# A fitted model's guesses for possibly hypothetical materials (not first-principles results)

When Ni_i migration in PtNi3 (space group I4/mmm) (path: the easiest) is calculated with ML-r2SCAN on a learned potential's paths, the migration barrier is 0.19 eV.

When silver vacancy hopping in Ag2CdSiS4 (space group Pc) (ion charge: 1, path: the easiest) is calculated with ML-HSE06 on a learned potential's paths, the migration barrier is 0.47 eV.

We ran ML-HSE06 on a learned potential's paths on Sr_i migration in Sr4Ce3TiO12 (space group I4mm) (ion charge: 2, path: the easiest) and found that its migration barrier is 0.53 eV.

We ran ML-r2SCAN+rVV10 on a learned potential's paths on zinc vacancy hopping in Ba2ZnAs2 (space group P1) (ion charge: 2, path: the easiest) and found that its migration barrier is 1.43 eV.

We ran ML-r2SCAN on a learned potential's paths on Co_i migration in MgFeCo2C (space group P4/mmm) (path: the easiest) and found that its migration barrier is 0.77 eV.

We ran ML-HSE06 on a learned potential's paths on calcium vacancy hopping in zinc-blende CaS (ion charge: 2, path: the easiest) and found that its migration barrier is 0.77 eV.

When Cd migration by the interstitial mechanism in Cd8TeSe7 (space group F-43m) (charge: 2, path: the easiest) is calculated with ML-HSE06 on a learned potential's paths, the migration barrier is 0.56 eV.

When C_i migration in B1 PtC (path: the easiest) is calculated with ML-r2SCAN on a learned potential's paths, the migration barrier is 0.99 eV.

We ran ML-HSE06 on a learned potential's paths on sulfur vacancy hopping in CdS (space group P63mc) (ion charge: -2, path: the easiest) and found that its migration barrier is 1.17 eV.

We ran ML-r2SCAN on a learned potential's paths on Pt_i migration in ZrPtSi (space group Pnma) (path: the easiest) and found that its migration barrier is 1.51 eV.

We ran ML-r2SCAN+U on a learned potential's paths on Na migration by the interstitial mechanism in Na14Co2O9 (space group P-3) (charge: 1, path: the easiest) and found that its migration barrier is 0.57 eV.

When cadmium vacancy hopping in BeCd7Te8 (space group F-43m) (ion charge: 2, path: the easiest) is calculated with ML-r2SCAN+rVV10 on a learned potential's paths, the migration barrier is 0.91 eV.